| crystal | space group | system | functional | remark | result |
|---|---|---|---|---|---|
| interface of Sn0.125Ge0.875 with Si0.21875Ge0.6875Sn0.09375 grown on Ge0.9375Sn0.0625(001) | - | - | ML-HSE06 with spin–orbit coupling | this method failed a lab check | valence band step from Si0.21875Ge0.6875Sn0.09375 to Ge0.875Sn0.125 0.22 eV |
| Fe(100)–monolayer ZrNCl interface | - | - | ML-r²SCAN+rVV10 | - | unrelaxed W_sep 0.69 J/m² |
| WTaNaO6 | #46 | (110) surface plane | ML-r²SCAN+rVV10 | - | specific surface energy 1.10 J/m² |
| Sn2K2S5 | #15 | (42-1) surface plane | ML-r²SCAN+rVV10 | - | E_vac − E_VBM 5.40 eV |
| Lu4Mg5Bi6Pt5O30 | P21/c | (010) surface | ML-r²SCAN | - | E_vac − E_VBM 5.03 eV |
| amorphous Hf86Lu8Si6 oxynitride with 50% N | - | - | ML-r²SCAN | a learned potential made the glass | static dielectric constant 23.3 |
| amorphous As76B24 oxynitride with 16% N | - | - | ML-r²SCAN with HSE06's shift | a learned potential made the glass; this method failed a lab check | predicted band gap energy by the Tauc method 4.08 eV |
| P-6m2 GaSe(0001) covered by Pm-3m ScAl3(110) | - | - | ML-r²SCAN+rVV10 with HSE06 band edges | this method failed a lab check | electron barrier height 0.34 eV |
| PtCa2BaO5 | #71 | - | ML-r²SCAN | - | hole effective mass mh* 1.75 m_0 |
| Al2Lu2O5/InGaAs2 gate stack | - | - | ML-r²SCAN with hybrid band edges | a learned potential made the glass; this method failed a lab check | conduction-edge offset (Al2Lu2O5 relative to InGaAs2) 2.83 eV |
| K6PbMgIn4S12 | P2/m | (131) surface | ML-r²SCAN | - | E_vac − E_VBM 4.93 eV |
| Hf7Cu4S16 | #160 | - | ML-HSE | - | predicted energy gap 1.16 eV |
| Cu3Sm2As3 | #62 | (100) surface plane | ML-r²SCAN | - | work function φ 3.93 eV |
| Rh3NbCa2As4 | #115 | - | ML-r²SCAN | - | plasma energy 3.13 eV |
| rubidium ozonide (RbO3) | #4 | (102) surface plane | ML-r²SCAN | - | E_vac − E_VBM 4.69 eV |
| Ni2Cr3Al7Pu9S8O21 | #2 | (1-10) surface plane, from the bulk band edges | ML-r²SCAN | - | E_vac − E_VBM 3.79 eV |